Surrogate-model predictions

interface between Mo(110) and Zr-terminated SrZrO3(101); estimated r2SCAN+rVV10 (remark: this method failed a lab check: a work of adhesion's change between two substrates); interfacial cleavage energy 1.7 J/m2
cubic NaCl(100) on top of rhombohedral RbLaS2(10-14); estimated r2SCAN+rVV10; work of separation (WoS) 0.3 J/m2
I4/mcm Ni2B(101) on P-3m1 SrZn2P2(10-11); estimated r2SCAN+rVV10 (remark: this method failed a lab check: work of separation); work of separation (WoS) 2.2 J/m2
Fm-3m Co2MnAl(100) on P6322 Ni3N(0001); estimated r2SCAN+rVV10; work of separation (WoS) 4.6 J/m2
Pm-3m MgPd(100) on Fm-3m NbN(100); estimated r2SCAN+rVV10; work of separation (WoS) 2.4 J/m2
tetragonal MnIr(101) on top of monoclinic Y2Si2O7(010); estimated r2SCAN+rVV10 (remark: this method failed a lab check: work of separation); work of separation (WoS) 1.1 J/m2
P63/mmc C(0001) on Pm-3n W(111); estimated r2SCAN+rVV10; work of separation (WoS) 1.1 J/m2
hexagonal MoN(10-11) on top of orthorhombic ScSi(010); estimated r2SCAN+rVV10; work of separation (WoS) 2.7 J/m2
tetragonal V5Si3(110) on top of B2 TbMg(111); estimated r2SCAN+rVV10; work of separation (WoS) 2.9 J/m2
monoclinic Pt3Si(11-1) on top of cubic BaSnO3(100); estimated r2SCAN+rVV10 (remark: this method failed a lab check: work of separation); work of separation (WoS) 2 J/m2
cubic Ni3Ge(111) on top of fcc Co(100); estimated r2SCAN+rVV10; work of separation (WoS) 4 J/m2
hcp Os(0001) on top of cubic PbTe(111); estimated r2SCAN+rVV10 (remark: this method failed a lab check: work of separation); work of separation (WoS) 1.1 J/m2
hexagonal Hf(0001) on top of rhombohedral Bi2Se3(0001); estimated r2SCAN+rVV10 (remark: this method failed a lab check: work of separation); work of separation (WoS) 2.6 J/m2
cubic RbF(100) on top of A-type Nd2O3(0001); estimated r2SCAN+rVV10; work of separation (WoS) 0.4 J/m2
interface between Sr(111) and WB(110); estimated r2SCAN+rVV10 (remark: this method has passed no lab check, and failed one on pairs that react); interfacial cleavage energy 2.1 J/m2
P42/mnm MgF2(101) on P-31m BaSb2O6(11-20); estimated r2SCAN+rVV10; work of separation (WoS) 0.9 J/m2